# Predictions of a model fitted to DFT

When a-Hf0.12As0.31Te0.21S0.36 is calculated with ML-r²SCAN with HSE06's shift (remark: a learned potential made the glass; this method failed a lab check), the predicted Tauc gap is 1.22 eV.
When Sc5Si2RhO13 [P21/c] is calculated with ML-r²SCAN+rVV10, the mean electron effective mass is 5.8 electron masses.